1. Cu₂MnO₃ in Cc, No. 9: ML-r2SCAN+U conduction-band effective mass 2.0 m0
2. PrBiPbS₅ in Pbam, No. 55: ML-r2SCAN meta-GGA conduction-band effective mass 0.4 m0
3. BaSm₂PdO₅ in R3m, No. 160: ML-r2SCAN meta-GGA conduction-band effective mass 6 m0
4. Hf₇IrO₁₆ in P1, No. 1: ML-r2SCAN meta-GGA conduction-band effective mass 18 m0
5. OsAl2 in I4/mmm: ML-r2SCAN+rVV10 conduction-band effective mass 0.6 m0
6. In₂GeO₄Br₂ in P3̄m1, No. 164: ML-r2SCAN+U conduction-band effective mass 0.3 m0
7. TiCr2Hg3F15 in Cc: ML-r2SCAN meta-GGA conduction-band effective mass 1.2 m0
8. V₁₀H₁₇Cl₅AuTiS₂ in P1̄, No. 2: ML-r2SCAN+rVV10 conduction-band effective mass 8 m0